Surrogate-model predictions

estimated HSE06 run on 4H-SiC, Se_Si substitutional defect immediately neighbouring the H interstitial (remark: shallow levels aren't counted) finished: 0/-1 charge-state transition energy above the VBM = 2.61 eV
ML-estimated HSE06 run on polar orthorhombic HfO2, Sr on the Hf site paired with an extra, interstitial Cu atom (remark: shallow levels aren't counted) finished: +1/0 ionization level above the VBM = 1.02 eV